Task: estimate the ML-r2SCAN+U result for the (001) surface of Ni3Sc4(PO4)6 [P-1] (from the bulk band edges).
Answer: ionization potential (IP) 7.7 eV

Q: What does ML-r2SCAN meta-GGA give for the (110) surface plane of tetragonal Ag2BeSnS4 [I-42m, No. 121] (from the bulk band edges)?
A: The ionization potential (IP) is 6.0 eV.

Task: estimate the ML-r2SCAN meta-GGA result for the (0001) surface of Ga2BaSnO6 [R-3] (from the bulk band edges).
Answer: ionization potential (IP) 4.0 eV

Q: What does ML-HSE06 hybrid DFT give for the (101) surface plane of monoclinic CsFeTi2O6 [C2, No. 5] (from the bulk band edges)?
A: The ionization potential (IP) is 6.9 eV.

Q: What does ML-r2SCAN+U give for the (023) surface plane of orthorhombic MgV2O5 [Cmcm, No. 63] (from the bulk band edges)?
A: The ionization potential (IP) is 5.8 eV.

Q: What does ML-HSE06 hybrid DFT give for the (001) surface plane of tetragonal MgSiSb2 [I-42d, No. 122] (from the bulk band edges)?
A: The ionization potential (IP) is 5.2 eV.

Q: What does ML-HSE06 hybrid DFT give for the (100) surface plane of tetragonal CsLiF3 [I4/mcm, No. 140] (from the bulk band edges)?
A: The ionization potential (IP) is 8.7 eV.

Q: What does ML-HSE06 hybrid DFT give for the (010) surface of NaAl2O2(PO4) [C2/c] (from the bulk band edges)?
A: The ionization potential (IP) is 8.6 eV.

Q: What does ML-HSE06 hybrid DFT give for the (01-12) surface plane of rhombohedral In2O3 [R-3, No. 148] (from the bulk band edges)?
A: The ionization potential (IP) is 7.1 eV.

Q: What does ML-r2SCAN meta-GGA give for the (100) surface of Be3Sb2P4 [P-1] (from the bulk band edges)?
A: The ionization potential (IP) is 4.8 eV.

Task: estimate the ML-HSE06 hybrid DFT result for the (100) surface plane of cubic BP [F-43m, No. 216] (from the bulk band edges).
Answer: ionization potential (IP) 6.0 eV

Task: estimate the ML-r2SCAN+rVV10 result for the (001) surface of Zn(H2PO2)2 [P41212] (from the bulk band edges).
Answer: ionization potential (IP) 6.5 eV

Task: estimate the ML-r2SCAN+rVV10 result for the (0001) surface plane of trigonal InGaS3 [P-31m, No. 162] (from the bulk band edges).
Answer: ionization potential (IP) 6.9 eV

Q: What does ML-r2SCAN+rVV10 give for the (210) surface of Cd3ZnSe4 [P-43m] (from the bulk band edges)?
A: The ionization potential (IP) is 6.0 eV.

Task: estimate the ML-HSE06 hybrid DFT result for the (100) surface plane of orthorhombic GaPO4 [C222_1, No. 20] (from the bulk band edges).
Answer: ionization potential (IP) 10.0 eV

Q: What does ML-HSE06 hybrid DFT give for the (100) surface plane of orthorhombic Ba2Y3Si2O8F5 [Pba2, No. 32] (from the bulk band edges)?
A: The ionization potential (IP) is 7.5 eV.

Task: estimate the ML-HSE06 hybrid DFT result for the (10-3) surface plane of monoclinic Sr2Lu2O5 [P2_1/m, No. 11] (from the bulk band edges).
Answer: ionization potential (IP) 5.1 eV

Q: What does ML-HSE06 hybrid DFT give for the (101) surface plane of tetragonal RbRa4Sb3O [I4/mcm, No. 140] (from the bulk band edges)?
A: The ionization potential (IP) is 2.8 eV.

Q: What does ML-HSE06 hybrid DFT give for the (001) surface plane of triclinic Cs2S2O7 [P-1, No. 2] (from the bulk band edges)?
A: The ionization potential (IP) is 7.8 eV.

Task: estimate the ML-r2SCAN meta-GGA result for the (110) surface of SrPt2S3 [P41212] (from the bulk band edges).
Answer: ionization potential (IP) 4.6 eV

Task: estimate the ML-r2SCAN meta-GGA result for the (10-11) surface of Y3In3B2O12 [R-3] (from the bulk band edges).
Answer: ionization potential (IP) 6.8 eV

Task: estimate the ML-r2SCAN meta-GGA result for the (011) surface plane of monoclinic BaGa2As2 [P2/m, No. 10] (from the bulk band edges).
Answer: ionization potential (IP) 3.0 eV

Q: What does ML-HSE06 hybrid DFT give for the (001) surface of ZnS2O5 [C2/c] (from the bulk band edges)?
A: The ionization potential (IP) is 7.6 eV.

Q: What does ML-r2SCAN meta-GGA give for the (10-1) surface plane of triclinic Ba2TlInAg2F12 [P1, No. 1] (from the bulk band edges)?
A: The ionization potential (IP) is 6.1 eV.

Q: What does ML-HSE06 hybrid DFT give for the (100) surface plane of monoclinic K3HSe2O8 [C2/m, No. 12] (from the bulk band edges)?
A: The ionization potential (IP) is 7.0 eV.

Q: What does ML-HSE06 hybrid DFT give for the (041) surface plane of orthorhombic BaMgSi [C222_1, No. 20] (from the bulk band edges)?
A: The ionization potential (IP) is 2.6 eV.

Q: What does ML-r2SCAN meta-GGA give for the (100) surface plane of monoclinic Sc4SeS5 [C2/m, No. 12] (from the bulk band edges)?
A: The ionization potential (IP) is 5.8 eV.

Task: estimate the ML-r2SCAN meta-GGA result for the (10-11) surface of YAl(BO3)2 [R-3] (from the bulk band edges).
Answer: ionization potential (IP) 7.9 eV

Task: estimate the ML-r2SCAN+U result for the (021) surface plane of monoclinic NaFeTi3O8 [Cm, No. 8] (from the bulk band edges).
Answer: ionization potential (IP) 6.8 eV

Task: estimate the ML-r2SCAN meta-GGA result for the (101) surface plane of triclinic BiCuMo2O8 [P-1, No. 2] (from the bulk band edges).
Answer: ionization potential (IP) 5.7 eV

Task: estimate the ML-HSE06 hybrid DFT result for the (100) surface plane of monoclinic Na3BO3 [P2_1/c, No. 14] (from the bulk band edges).
Answer: ionization potential (IP) 4.8 eV

Q: What does ML-r2SCAN meta-GGA give for the (211) surface plane of tetragonal Ca2W(CN)8 [I4/mcm, No. 140] (from the bulk band edges)?
A: The ionization potential (IP) is 5.4 eV.